Estimates, from a fitted model

For each compound: ML-estimated band-gap energy [electron-volts]; ML-estimated Debye θ [kelvin]
Er2.85Y0.15Mg0.5SiS7: 2.7, 305
TbIn2.94Y0.06O6: 3.4, 410
Sn0.95In0.04Ga0.04Te0.9S0.1 [Fm-3m, no. 225]: 0.32, 189
Sn2SbO1.5Se0.5I3: 1.6, 137
Cs2TiCu2S4 [P42/mcm]: 2.3, 240
MgSi0.95Ge0.05N2: 5.5, 878
AgInSnTe4: 0.70, 156
Er2Se4Sr: 2.3, 228
NaCdSb0.95Si0.05: 0.58, 180
Br14Ni3Se2: 2.1, 140
NaLiHgS2: 2.2, 220
NaTl3Sn3S8 [P4/nbm]: 2.0, 174
AgBeSb: 0.62, 251
BaFMnTe: 1.8, 222
BrF: 2.7, 144
SSb: 1.3, 202
Cl4InNaO12: 6.1, 243
Nd3B5F0.15O11.85: 6.3, 541
AgSc0.97Bi0.03O2: 3.9, 356
Zr0.97Ti0.03S2: 1.7, 277
Rb0.95K0.05Br: 7.0, 136
BaNd2Se5Zn: 2.0, 229
B2Be3O18Si6: 8.9, 789
Cs2BaTa2S11: 2.2, 177